crystal  symmetry  case  method  remark  result
In2WO4  P-3m1  -  ML-r2SCAN+U  -  hole mass 1.38 m_e
orthorhombic AlCa2InS5  Cmc21, No. 36  temperature: 300  ML-r2SCAN  -  mean lattice thermal conductivity with one isotope of each element at 300 K by the Boltzmann equation in r2SCAN 1.28 W/(m K)
rhombohedral F5Fr2MoO  R-3c, No. 167  -  ML-r2SCAN+U  -  energy of formation -2.83 eV/atom
TaB2 contact on β-Ga2O3(001)  -  -  ML-r2SCAN with HSE06 band edges  this method failed a lab check  electron barrier 0.27 eV
amorphous GeAsTeSe (atomic ratio Ge:As:Te:Se = 27:26:13:34)  -  -  ML-HSE06  a learned potential made the glass  estimated gap without tail states 1.71 eV
amorphous Ta24.3Ti5O70.7  -  -  ML-r2SCAN+rVV10  a learned potential made the glass  Young's modulus 95 GPa
In in Pd at 650 K  -  -  ML-r2SCAN  -  free energy of segregation to grain boundaries -0.10 eV
Na2LaSbS4  Imma  -  ML-HSE06  -  estimated band gap 2.27 eV